Estimated by a model fitted to DFT

According to ML-estimated r2SCAN+rVV10, Pnma LaFeO3(100) on R-3m Sr3V2O8(01-12) has a work per unit area to separate the interface into two free surfaces of 1.5 J m-2.